Rough figures, taken from calculations and perturbed at random

The (Be_Si–Sc_Si) defect complex in 4H-SiC was studied in approximate DFT-HSE06 (remark: Be_Si–Sc_Si can rearrange into a lower defect), where its binding energy (isolated defects minus complex) for (Be_Si–Sc_Si)^{-} formed from Be_Si^{-} + Sc_Si^{0} equals 0.77 eV. Within approximate DFT-r2SCAN, Ag interstitial migration in monoclinic ZrO2 (+1 charge state) is found to have an Em (3D) of 1.91 eV. The Lu_Hf defect in monoclinic HfO2 [P21/c, monoclinic] was studied in approximate DFT-HSE06, where its (+/0) defect level above the top of the valence band equals 0.29 eV. Within approximate DFT-HSE06, Ca on Ga's site next to a vacancy of O in β-Ga2O3 [C2/m] is found to have a binding energy (isolated defects minus complex) for neutral pair from neutral constituents of 2.55 eV.